ML-r2SCAN+rVV10 gives amorphous 71.8SiO₂-28.2In₂O₃ (mol%) (remark: a learned potential made the glass) a volumetric mass density of 4.21 g/cm3.
ML-r2SCAN+rVV10 with HSE06 band edges gives the HfGeO₄(112)–Rh(001) interface a Schottky barrier to the conduction band of 3.02 eV.
ML-r2SCAN gives Zn₃CuIr₂Zr₃ [F222] a bare plasma frequency ω_pl of 3.23 eV.
ML-r2SCAN gives Ta in Rh at 600 K a ΔG_seg (bulk → GB) of -0.19 eV.
ML-r2SCAN with HSE06 band edges predicts that Li on Zn's site in ZnAlAsS [R3m] (in the growth that favours it most) (remark: further charges may be stable) has a formation energy with the Fermi level at midgap of 0.25 eV.
ML-r2SCAN gives the (11-1) surface of Y2(CN2)3 [C2/c] an E_surf of 0.60 J m⁻².
ML-r2SCAN+rVV10 predicts that BaPd2Bi2 [P4/nmm] has a shear modulus G of 19.1 GPa.
ML-r2SCAN gives Pd₂₀ScZr₃ [C2/c] a predicted electronic band gap of 0.00 eV.
ML-r2SCAN gives Mn₄NaC₂ [P4/nmm] a B_0 of 67 GPa.
ML-r2SCAN predicts that ZnMoHfO6 [P21212] has a clamped-ion permittivity ε_∞ computed with the r2SCAN functional of 5.09.
ML-r2SCAN predicts that MnFeGe₃Ru₂ [Imm2] has a shear modulus G of 71 GPa.
ML-r2SCAN+rVV10 predicts that Ba(110) on Ti-ended Ti3AlC2(0001) (312 MAX structure) (remark: this method failed a lab check) has an interface separation energy of 1.82 J m⁻².
ML-r2SCAN with hybrid band edges gives the a-Ti₀.₈Ga₀.₂O₁.₉/single-layer MoS₂ insulator-semiconductor interface (remark: a learned potential made the glass; this method failed a lab check) a band offset CBM(Ti₀.₈Ga₀.₂O₁.₉) − CBM(MoS₂) of 0.60 eV.
ML-r2SCAN+rVV10 with HSE06 band edges predicts that the Bi₄Se₃(0001)/RuAs₂(010) interface (remark: this method failed a lab check) has a Schottky barrier to the conduction band of 0.03 eV.
ML-r2SCAN predicts that Ir₂Y₃Ge [C2/c] has a predicted electronic band gap of 0.00 eV.
ML-r2SCAN predicts that Pt₃Sr₂Se₈ [R3̄] (for T = 300 K) has a lattice contribution to thermal conductivity in the isotopically pure limit of 2.14 W/(m K).